At the ML-r²SCAN level, Cr4SiSe8 [F-43m] (remark: without LO-TO splitting) shows a highest phonon wavenumber at q = 0 (without LO–TO splitting) of 353 cm^-1.

At the ML-r²SCAN level, Pu3Cu6OsRu3W2 [Amm2] shows a shear elastic modulus of 58 GPa.

At the ML model of the study of adsorption in HSE06+D4 (starting from r2SCAN's structures) level, the CoW23N48 (20-3) surface [C2] shows an E_ads(H) from HSE06+D4 of -1.60 eV.

At the ML-r²SCAN level, the MnIn (10-10) surface [P63/mmc] shows a work function of 4.26 eV.

According to ML-r²SCAN, Mo3Si on CdSe(0001) has an interfacial energy of 1.37 J/m^2.

According to ML-r²SCAN, Y8Mg2GaAsC5 [R3] has an intraband plasma frequency of 1.83 eV.

At the ML-r²SCAN level, Ba3Al10HfO20 [C2/m] shows an effective hole mass of 5.0 mₑ.

At the ML model of a dielectric-dependent hybrid+SOC level, the interface of β-Al1.5In0.25Ga0.25O3 with β-AlGaO3 (substrate: β-Lu2O3(001)) (remark: this method failed a lab check) shows an electron barrier from β-Al1.5In0.25Ga0.25O3 into β-AlGaO3 of 0.03 eV.